According to ML-r2SCAN shifted to the HSE06 gap, GeTa2O6 in R3 has a Abbe number of 19.6.
According to ML-r2SCAN shifted to the HSE06 gap, AlVO4 in I41md has a Abbe number of 8.3.
According to ML-r2SCAN shifted to the HSE06 gap, BaZrV2S8 in P-1 has a Abbe number of 5.82.
According to ML-r2SCAN shifted to the HSE06 gap, SrCrTeO6 in C2 has a Abbe number of 17.7.
According to ML-r2SCAN+rVV10 shifted to the HSE06 gap, C9H13N5S2 in P-1 has a Abbe number of 16.0.
At the ML-r2SCAN+U shifted to the HSE06 gap level, Cd2GaAsO6 in P1 shows a Abbe number of 25.9.
At the ML-r2SCAN+U shifted to the HSE06 gap level, Ra3MnCo2Br4F8 in I-4 shows a Abbe number of 48.4.
At the ML-r2SCAN+rVV10 shifted to the HSE06 gap level, Tl14H18Cl2P2O2 in P-1 shows a Abbe number of 6.17.
At the ML-r2SCAN shifted to the HSE06 gap level, HfZr2TiS8 in P-1 shows a Abbe number of 6.03.
According to ML-r2SCAN+U shifted to the HSE06 gap, NaLi3In2F8 in P42/nbc has a Abbe number of 27.0.
At the ML-r2SCAN shifted to the HSE06 gap level, K2AgFeH6 in P2_1 shows a Abbe number of 12.7.
At the ML-r2SCAN+U shifted to the HSE06 gap level, Cr4SbF8 in Pnma shows a Abbe number of 9.1.
At the ML-r2SCAN+U shifted to the HSE06 gap level, Y2CoPtO6 in P21/c shows a Abbe number of 17.8.
According to ML-r2SCAN+U shifted to the HSE06 gap, Ba3Sr3Y2Cr2O12 in P21/m has a Abbe number of 34.7.
At the ML-r2SCAN shifted to the HSE06 gap level, NaBi2SbMo2O10 in C2/m shows a Abbe number of 11.3.
At the ML-r2SCAN shifted to the HSE06 gap level, CsMgSi2PO8 in P2_1/c shows a Abbe number of 82.
According to ML-r2SCAN+rVV10 shifted to the HSE06 gap, C10H7F3O3 in P-1 has a Abbe number of 17.1.
At the ML-r2SCAN+rVV10 shifted to the HSE06 gap level, C8H14AgPO5S in P-1 shows a Abbe number of 35.5.
At the ML-r2SCAN+rVV10 shifted to the HSE06 gap level, C17H12ClNO in P-1 shows a Abbe number of 11.6.
According to ML-r2SCAN with independent particles and HSE06's gap, ThSiO4 in P2/c has a Abbe number of 58.5.
According to ML-r2SCAN+rVV10 shifted to the HSE06 gap, C7H12Br3CuNO in P-1 has a Abbe number of 13.0.
At the ML-r2SCAN shifted to the HSE06 gap level, LiCuNp2O2Te2 in P-4m2 shows a Abbe number of 8.8.
At the ML-r2SCAN+rVV10 shifted to the HSE06 gap level, Ge7H5BrN2 in P2_1/c shows a Abbe number of 6.9.
At the ML-r2SCAN shifted to the HSE06 gap level, ZnWO3F2 in Cmcm shows a Abbe number of 33.8.